Approximate values: calculated results with some random noise added.

At the approximate r2SCAN meta-GGA level, the ΔE relative to the closest pair (lowest found, q = 0, d = 4.54 Å) for Al on Hf's site next to Ta on Hf's site in monoclinic HfO2 (P21/c) is 0.04 eV.
Here the ΔE relative to the closest pair (lowest found, q = 0, d = 4.98 Å) for Ba on Hf's site next to a vacancy of O in monoclinic HfO2 (P21/c) is given by approximate r2SCAN meta-GGA as about 2.33 eV.
The approximate r2SCAN meta-GGA value of the ΔE relative to the closest pair (lowest found, q = +2, d = 4.9 Å) for nitrogen replacing phosphorus neighboring a phosphorus antisite on the indium site in InP is -0.28 eV.
Our approximate r2SCAN meta-GGA estimate of the ΔE relative to the closest pair (lowest found, q = 0, d = 4.52 Å) for F on O's site next to Lu on Hf's site in monoclinic HfO2 (P21/c) is about 0.3 eV.
The approximate r2SCAN meta-GGA result for the ΔE relative to the closest pair (lowest found, q = 0, d = 4.28 Å) of barium replacing hafnium neighboring an oxygen monovacancy in monoclinic HfO₂ (P2₁/c, no. 14) is 2.4 eV.
The ΔE relative to the closest pair (lowest found, q = 0, d = 3.41 Å) for F on O's site next to Mg on Al's site in θ-Al2O3 (C2/m), according to approximate r2SCAN meta-GGA, is about 0.59 eV.
Evaluating the ΔE relative to the closest pair (lowest found, q = +1, d = 4.7 Å) for sodium replacing magnesium neighboring an oxygen monovacancy in MgO with approximate r2SCAN meta-GGA gives 0.59 eV.
In the approximate r2SCAN meta-GGA description of fluorine replacing oxygen neighboring yttrium replacing zirconium in monoclinic ZrO₂ (P2₁/c, no. 14), the ΔE relative to the closest pair (lowest found, q = 0, d = 4.81 Å) is about 0.1 eV.
Turning to B on Ge's site next to Sn on Ge's site in diamond-cubic Ge (Fd-3m), the approximate r2SCAN meta-GGA ΔE relative to the closest pair (lowest found, q = -1, d = 4.71 Å) amounts to about 0.1 eV.
When aluminum replacing silicon neighboring fluorine replacing oxygen in tetragonal HfSiO₄ (I4₁/amd, no. 141) is treated with approximate r2SCAN meta-GGA, the ΔE relative to the closest pair (lowest found, q = 0, d = 3.3 Å) is 0.7 eV.
